Within ML-r²SCAN, RhPt3Au2 [P4/mmm] is found to have a predicted electronic band gap of 0.0 eV.

Within ML-r2SCAN+rVV10, monolayer MoSSe (S side down) on Td-WTe2 is found to have an unrelaxed interfacial cleavage energy of 0.3 J/m^2.

Within ML-r2SCAN+rVV10 with HSE06 band edges, L21 Co₂FeAl(110)/ferroelectric orthorhombic ZrO₂(110) (remark: this method failed a lab check) is found to have an electron barrier height of 1.9 eV.

Within ML-r²SCAN, triclinic HfMn₇Na₃₂O₃₆Sc₃ [P1, #1] is found to have a predicted electronic band gap of 0.8 eV.

The (010) surface plane of orthorhombic Al₂O₄Ra [P2₁2₁2₁, #19] was studied in an ML model of the study of adsorption in HSE06 (starting from r2SCAN's structures), where its energy of fluorine adsorption with the Heyd–Scuseria–Ernzerhof (HSE06) functional equals -0.8 eV.

Within ML-r2SCAN+rVV10, BaAgBiS3 [P21/m] (remark: without LO-TO splitting) is found to have a maximum zone-center phonon frequency (no LO-TO splitting) of 260 1/cm.

Within ML-r²SCAN, the (203̄) surface plane of monoclinic Ce₅S₇ [C2/m, #12] is found to have a workfunction of 3.7 eV.

Within ML-r²SCAN, the (213) surface of Y4B3 [I4/mmm] is found to have a surface energy of 1.1 J/m^2.

The (110) surface plane of orthorhombic B₄BaS₇ [Pmn2₁, #31] was studied in ML-r²SCAN, where its surface energy equals 0.4 J/m^2.

The (101̄4) surface plane of rhombohedral Ag₂O₁₁Ta₄ [R3̄c, #167] was studied in ML-r²SCAN, where its valence band maximum below the vacuum level equals 6.4 eV.

Within ML-r²SCAN, monoclinic AgBaLuO₃ [P2₁/m, #11] is found to have an ion-clamped dielectric constant of 4.3.

CdTa on top of Al₂O₃ was studied in ML-r²SCAN (remark: a learned potential made the glass), where its work of separation with slabs frozen at the interface geometry equals 0.7 J/m^2.